Estimates, from a fitted model

Columns: ML-estimated volume per atom [Å³]; ML-estimated temperature of fusion [K]
C4H5O4Cl5: 15.0 251
Ce6Bi4S5O22: 15.1 1486
Nd2Pd2O7: 12.5 1814
V2.7O0.3Ge: 13.3 1880
Cs3Nb5O14: 16.3 1576
Sr4Si3Ni3O15: 11.9 1680
Ga0.95Ag0.05Co: 12.2 1360
AlAsSO3: 16.6 976
CoAs4H6C2S4 [P21/c]: 16.5 570
H5I3InNO5: 17.4 505
PrGa4IO8: 14.3 1746
CuAs2F7C2ClO6: 13.9 571
CoNiH24Se2O20: 9.1 533
Nd2Fe8B10O29: 9.9 1487
YTaPb: 24 1928
BaZrGe2S7 [C2]: 24 1334
Se3ClO2 [Pbca]: 22 450
Y3Si5B3O19: 10.9 1711
CeAgSn: 26 1419
NbTeH6C2Cl5: 17.5 460
B6Br6Rb: 24 618
Nb7Ru6Si8: 14.6 2274
Li8Sn3: 18.2 1016
LuMn2Co: 15.6 1478